These calculated values have been blurred a little, so none is exact

[approximate DFT-HSE06] wurtzite gallium(III) nitride, Mn_Ga-Be_Ga pair: transition level above valence band (+1/0) = 0.95 eV
[approximate DFT-HSE06] BN (space group F-43m), Be on B's site next to Mg on B's site: transition level above valence band (0/-1) = 0.83 eV
[approximate DFT-HSE06] hexagonal La2O3 (space group P-3m1), Al on La's site next to Zr on La's site (remark: the host may rearrange around Al_La–Zr_La(+2)): transition level above valence band (+2/+1) = 0.63 eV
[approximate DFT-HSE06] HfZrO4 (space group Pc), Y on Hf's site next to Y on Hf's site, an ordered alloy: transition level above valence band (0/-2) = 0.48 eV
[approximate DFT-HSE06] w-aluminium nitride, Zn_Al-Si_Al pair (remark: at or just beyond a band edge in HSE06): transition level above valence band (0/-2) = 6.31 eV
[approximate DFT-HSE06] anatase TiO2 (space group I41/amd), Ti vacancy (remark: the host may rearrange around v_Ti(0)): transition level above valence band (0/-4) = 1.52 eV
[approximate DFT-HSE06] α-quartz silicon dioxide, S_O-Al_Si pair: transition level above valence band (+1/0) = 1.78 eV
[approximate DFT-HSE06] monoclinic HfO2 (space group P21/c), Nb on Hf's site next to interstitial N (remark: Nb_Hf–N_i can rearrange into a lower defect): transition level above valence band (+4/+3) = 1.2 eV